Machine-learning estimates, not calculations

Compound; Symmetry; System; Functional; Remark; Result
monoclinic HfO2; P2_1/c; (Ba_Hf + Li_Hf) complex; ML-estimated HSE06; -; binding energy (neutral pair from neutral constituents, energy cost of separating the pair) 2.28 eV
monoclinic ZrO2; P21/c; O on Zr's site next to Si on Zr's site; ML-HSE06; shallow levels aren't counted; E_CBM - E(0/-) 1.92 eV
4H-SiC; P6_3mc; (Au_C + Ti_Si) complex; ML-HSE06; -; binding energy ((Au_C-Ti_Si)^{0} from Au_C^{0} + Ti_Si^{0}, energy cost of separating the pair) 1.1 eV